Surrogate-model predictions

monoclinic HfO2, Te-for-O substitution complexed with F at an interstitial site
functional: estimated HSE06 hybrid DFT
remark: shallow levels aren't counted
transition level above valence band (+5/+3): 1.11 eV